Machine-learning estimates for materials that may not exist:

At the ML-r²SCAN+rVV10 level, calcium sulfate (001) with a praseodymium scandate (100) overlayer shows an interface dipole potential of -0.09 eV. At the ML-r²SCAN+rVV10 level, P63mc ZnO(10-10) on P212121 GeF2(101) shows an interface dipole potential of -0.36 eV. According to ML-r²SCAN+rVV10, palladium thiophosphate (0001) with a chrome carbide (100) overlayer has an interface dipole potential of -1.21 eV. According to ML-r²SCAN+rVV10, hexagonal zinc sulfide (0001)A [4H polytype] with a nickel ditelluride (0001) overlayer has an interface dipole potential of -0.25 eV. At the ML-r²SCAN+rVV10 level, Fd-3m Ge(100) on I222 Ag2BaSnSe4(100) shows an interface dipole potential of -0.18 eV. At the ML-r²SCAN+rVV10 level, R-3m RbNdSe2(10-14) on Fm-3m PbTe(100) shows an interface dipole potential of -0.69 eV. According to ML-r²SCAN+rVV10, Sr2PdO3(001) with a magnesium bromide (0001) overlayer has an interface dipole potential of -0.02 eV. At the ML-r²SCAN+rVV10 level, lithium antimonide (111) with a CoPt(101) overlayer shows an interface dipole potential of 2.57 eV. At the ML-r²SCAN+rVV10 level, C2/m As2Te3(100) on C2/c MgGeO3(110) shows an interface dipole potential of -0.24 eV. According to ML-r²SCAN+rVV10, I4/mcm Ni2B(101) on I-42d CuGaTe2(110) has an interface dipole potential of 0.42 eV. At the ML-r²SCAN+rVV10 level, InGaP2(100) [zincblende (110)] with an orthorhombic strontium zirconate (010) overlayer shows an interface dipole potential of -1.36 eV. At the ML-r²SCAN+rVV10 level, KHoS2(10-14) with a Sr2ZnN2(001) overlayer shows an interface dipole potential of -2.21 eV. At the ML-r²SCAN+rVV10 level, lead selenide (100) with an erbium(10-11) overlayer, fit 2 shows an interface dipole potential of -0.72 eV. At the ML-r²SCAN+rVV10 level, AgScO2(01-12) with a ruthenium(0001) overlayer shows an interface dipole potential of 1.20 eV. According to ML-r²SCAN+rVV10, aluminum antimonide (111)B with an indium(110) overlayer, fit 3 has an interface dipole potential of -0.68 eV. At the ML-r²SCAN+rVV10 level, silicon(110) with a SrAg5(0001) overlayer shows an interface dipole potential of -1.22 eV. At the ML-r²SCAN+rVV10 level, calcium chloride (010) with a hafnium disulfide (0001) overlayer shows an interface dipole potential of -0.26 eV. According to ML-r²SCAN+rVV10, Pna21 ZnSiN2(010) on Fm-3m Na2S(110) has an interface dipole potential of 1.98 eV. At the ML-r²SCAN+rVV10 level, Sr4As2O(101) with a barium orthostannate (001) overlayer, fit 3 shows an interface dipole potential of -0.88 eV. At the ML-r²SCAN+rVV10 level, Fm-3m Li2O(111) on P4/nmm BiOF(001) shows an interface dipole potential of -0.37 eV. At the ML-r²SCAN+rVV10 level, lead sulfide (100) with a neodymium oxybromide (001) overlayer shows an interface dipole potential of -0.07 eV. At the ML-r²SCAN+rVV10 level, P-3m1 MgCl2(0001) on I-4 ZnAl2Se4(100) shows an interface dipole potential of 0.13 eV. According to ML-r²SCAN+rVV10, potassium zinc fluoride (100) with a dicobalt silicide (100) overlayer has an interface dipole potential of -0.51 eV. At the ML-r²SCAN+rVV10 level, bismuth sulfide (100) with a CoGa(110) overlayer shows an interface dipole potential of 0.60 eV.